Estimated by a model fitted to DFT

β-Ga2O3 (space group C2/m), B on Ga's site next to In on Ga's site by ML-HSE06 → pairing energy (positive = bound) for EF = Ev + Eg/2 0.16 eV
baddeleyite-type HfO2, Mg-Mn pair (Mg_Hf–Mn_Hf) by ML-predicted HSE06 → pairing energy (positive = bound) for Fermi level at the host's own trapped hole's level -0.3 eV
4H-SiC (space group P63mc), Pt on C's site next to interstitial Li by ML-HSE06 → pairing energy (positive = bound) for neutral pair from neutral constituents 2.23 eV
cubic Sc2O3, Mo-Fe pair (Mo_Sc–Fe_i) by ML-HSE06 (remark: shallow levels aren't counted) → (-2/-3) level relative to the valence band maximum 5.59 eV
alpha-Al2O3, Cu-Be pair (Cu_Al–Be_i) by surrogate HSE06 (remark: shallow levels aren't counted) → (0/-2) level relative to the valence band maximum 6.99 eV
monoclinic ZrO2 (space group P21/c), Be on Zr's site next to Mg on Zr's site by ML-estimated HSE06 (remark: shallow levels aren't counted) → (-2/-4) level relative to the valence band maximum 2.11 eV
ordered zinc-blende In0.5Ga0.5As, He hopping between interstitial positions, +2 charge state by ML-predicted r2SCAN → migration barrier 0.66 eV
ordered Hf0.5Zr0.5O2 (space group Pc), Cd-N pair (Cd_Hf–N_O), chemically ordered alloy by ML-predicted HSE06 → pairing energy (positive = bound) for n-type limit, EF = Ec -0.37 eV
hexagonal BN, Ag-Cl pair (Ag_B–Cl_N) by ML-HSE06 (remark: shallow levels aren't counted) → (0/-1) level relative to the valence band maximum 4 eV
wurtzite GaN (space group P63mc), Si on Ga's site next to a vacancy of Ga by ML-estimated HSE06 (remark: shallow levels aren't counted) → (0/-1) level relative to the valence band maximum 1.49 eV
wurtzite AlN (space group P63mc), Ga on Al's site next to Nb on Al's site by ML-estimated HSE06 (remark: shallow levels aren't counted) → (-1/-2) level relative to the valence band maximum 5.56 eV
Si, N-Si pair (N_Si–Si_i) by ML-predicted HSE06 → pairing energy (positive = bound) for (N_Si-Si_i) (q = +1) formed from N_Si (q = 0) + Si_i (q = +1) 3.59 eV
molybdenite (MoS2) (space group P63/mmc), Hf-O pair (Hf_Mo–O_S) by estimated HSE06 (remark: shallow levels aren't counted) → (-1/-2) level relative to the valence band maximum 0.67 eV
alpha-quartz GeO2 (space group P3121), Sr on Ge's site next to interstitial N by ML-HSE06 (remark: shallow levels aren't counted) → (0/-1) level relative to the valence band maximum 2.68 eV
alpha-quartz SiO2 (space group P3221), Lu on Si's site next to Nb on Si's site by ML-HSE06 → pairing energy (positive = bound) for (Lu_Si-Nb_Si) (q = -1) formed from Lu_Si (q = -1) + Nb_Si (q = 0) 0.3 eV
c-In2O3, Hf-S pair (Hf_In–S_O) by ML-predicted HSE06 (remark: shallow levels aren't counted) → (+7/+5) level relative to the valence band maximum 0.52 eV
MgO, Ti hopping between interstitial positions, +1 charge state by surrogate r2SCAN → migration barrier 0.97 eV
cuprite (Cu2O), Co-Na pair (Co_i–Na_i) by ML-HSE06 → pairing energy (positive = bound) for (Co_i-Na_i) (q = +1) formed from Co_i (q = 0) + Na_i (q = +1) 0.08 eV
hexagonal La2O3, W-La pair (W_La–La_i) by surrogate HSE06 (remark: shallow levels aren't counted) → (-3/-4) level relative to the valence band maximum 5.22 eV
2H-WS2 (space group P63/mmc), vacancy of W next to interstitial Ni by estimated HSE06 (remark: shallow levels aren't counted) → (0/-1) level relative to the valence band maximum 0.52 eV
InGaZnO4 (space group P2/m), Na-W pair (Na_In–W_Ga), chemically ordered alloy by ML-estimated HSE06 → pairing energy (positive = bound) for neutral pair from neutral constituents 5.41 eV
rutile SnO2 (space group P42/mnm), As on O's site next to O on Sn's site by ML-HSE06 → pairing energy (positive = bound) for (As_O-O_Sn) (q = +4) formed from As_O (q = +3) + O_Sn (q = +1) 4.19 eV
InP, Ru hopping between interstitial positions, +1 charge state by ML-predicted r2SCAN → migration barrier 0.92 eV
diamond-cubic Ge (space group Fd-3m), Al on Ge's site next to Cl on Ge's site by surrogate HSE06 → pairing energy (positive = bound) for neutral pair from neutral constituents 1.8 eV